# Estimates from a network trained on simulations for real and hypothetical materials (not calculations)

Ca3C3Se [P-6m2] was studied in ML-r2SCAN shifted to the HSE06 gap, where its refractive index at 589 nm (along c) equals 2.84.
BaYAlO4 [P21/m] was studied in ML-r2SCAN shifted to the HSE06 gap, where its refractive index at 589 nm (along c) equals 1.85.
RbAgSO4 [P31c] was studied in ML-r2SCAN shifted to the HSE06 gap, where its refractive index at 589 nm (along c) equals 1.62.
Within ML-r2SCAN+rVV10 shifted to the HSE06 gap, trigonal radium antimonide Ra$_{3}$Sb$_{2}$ [P-3m1, no. 164] is found to have a refractive index at 589 nm (along c) of 3.43.
tetragonal calcium silver fluoride CaAgF$_{4}$ [I4/mcm, no. 140] was studied in ML-r2SCAN shifted to the HSE06 gap, where its refractive index at 589 nm (along c) equals 1.71.
Within ML-r2SCAN+rVV10 shifted to the HSE06 gap, orthorhombic potassium manganese titanium sulfide K$_{2}$MnTiS$_{4}$ [Fddd, no. 70] is found to have a refractive index at 589 nm (along c) of 2.17.
Within ML-r2SCAN shifted to the HSE06 gap, orthorhombic Al$_{5}$As$_{3}$O$_{3}$ [Pmm2, no. 25] is found to have a refractive index at 589 nm (along c) of 2.55.
Within ML-r2SCAN shifted to the HSE06 gap + SOC, monoclinic Ba$_{3}$O$_{2}$Br$_{2}$ [C2/m, no. 12] is found to have a refractive index at 589 nm (along c) of 1.86.
Within ML-r2SCAN shifted to the HSE06 gap, Ca3Y2O5F2 [I4/mmm] is found to have a refractive index at 589 nm (along c) of 1.78.
Rb16U7Zn3Mo6O44 [P4bm] was studied in ML-r2SCAN shifted to the HSE06 gap, where its refractive index at 589 nm (along c) equals 2.22.
Within ML-r2SCAN+rVV10 shifted to the HSE06 gap, orthorhombic BaFCl [Pnma, no. 62] is found to have a refractive index at 589 nm (along c) of 1.70.
Within ML-r2SCAN+U shifted to the HSE06 gap, tetragonal manganese lithium fluoride MnLi$_{2}$F$_{6}$ [P4$_{2}$/mnm, no. 136] is found to have a refractive index at 589 nm (along c) of 1.65.
tetragonal Fr$_{2}$PbBr$_{2}$I$_{2}$ [I4/mmm, no. 139] was studied in ML-r2SCAN+rVV10 shifted to the HSE06 gap, where its refractive index at 589 nm (along c) equals 2.04.
Within ML-r2SCAN+U shifted to the HSE06 gap, monoclinic LiV$_{2}$SbOF$_{14}$ [Cc, no. 9] is found to have a refractive index at 589 nm (along c) of 1.63.
Within ML-r2SCAN+U shifted to the HSE06 gap, Bi2NiS3F2 [Cccm] is found to have a refractive index at 589 nm (along c) of 3.02.
Within ML-r2SCAN+U shifted to the HSE06 gap, tetragonal lithium yttrium nickel fluoride LiYNiF$_{6}$ [P4$_{2}$nm, no. 102] is found to have a refractive index at 589 nm (along c) of 1.50.
Within ML-r2SCAN+rVV10 shifted to the HSE06 gap, tetragonal silver aluminum bismuth telluride Ag$_{2}$AlBiTe$_{4}$ [I-4, no. 82] is found to have a refractive index at 589 nm (along c) of 3.68.
tetragonal LaBi$_{2}$O$_{4}$H [P4/mmm, no. 123] was studied in ML-r2SCAN shifted to the HSE06 gap, where its refractive index at 589 nm (along c) equals 2.45.
tetragonal Ac$_{2}$CaN$_{2}$I$_{2}$ [I4/mmm, no. 139] was studied in ML-r2SCAN+rVV10 shifted to the HSE06 gap, where its refractive index at 589 nm (along c) equals 2.47.
orthorhombic strontium silver zirconium fluoride SrAgZrF$_{7}$ [Pnma, no. 62] was studied in ML-r2SCAN shifted to the HSE06 gap, where its refractive index at 589 nm (along c) equals 1.58.
Within ML-r2SCAN shifted to the HSE06 gap, monoclinic silver molybdenum fluoride AgMoF$_{6}$ [C2/m, no. 12] is found to have a refractive index at 589 nm (along c) of 1.78.
rhombohedral sodium calcium silver antimonide Na$_{2}$CaAg$_{2}$Sb$_{2}$ [R-3m, no. 166] was studied in ML-r2SCAN+rVV10 shifted to the HSE06 gap, where its refractive index at 589 nm (along c) equals 3.98.
Within ML-r2SCAN shifted to the HSE06 gap, FeSi17C22 [P3] is found to have a refractive index at 589 nm (along c) of 2.72.
monoclinic potassium cobalt iridium fluoride KCoIrF$_{6}$ [C2, no. 5] was studied in ML-r2SCAN+U+rVV10 shifted to the HSE06 gap, where its refractive index at 589 nm (along c) equals 1.52.
Within ML-r2SCAN shifted to the HSE06 gap, SnBiNpO6 [P42nm] is found to have a refractive index at 589 nm (along c) of 2.31.
Within ML-r2SCAN shifted to the HSE06 gap, orthorhombic Gd$_{4}$GaSbS$_{9}$ [Aea2, no. 41] is found to have a refractive index at 589 nm (along c) of 2.81.
trigonal indium molybdenum oxide In$_{2}$MoO$_{6}$ [P321, no. 150] was studied in ML-r2SCAN shifted to the HSE06 gap, where its refractive index at 589 nm (along c) equals 2.39.
Within ML-r2SCAN+rVV10 shifted to the HSE06 gap, trigonal cesium silver rhodium bromide Cs$_{2}$AgRhBr$_{6}$ [P-3m1, no. 164] is found to have a refractive index at 589 nm (along c) of 2.10.
Within ML-r2SCAN shifted to the HSE06 gap, Cu3GeO5 [P-1] is found to have a refractive index at 589 nm (along c) of 2.17.
orthorhombic MgSnAsSb [I2$_{1}$2$_{1}$2$_{1}$, no. 24] was studied in ML-r2SCAN+rVV10 shifted to the HSE06 gap, where its refractive index at 589 nm (along c) equals 4.13.
hexagonal RbMn(CO$_{3}$)F [P-6c2, no. 188] was studied in ML-r2SCAN+U shifted to the HSE06 gap, where its refractive index at 589 nm (along c) equals 1.54.
Cs2HgPaCl8 [Pmmm] was studied in ML-r2SCAN+rVV10 shifted to the HSE06 gap, where its refractive index at 589 nm (along c) equals 1.79.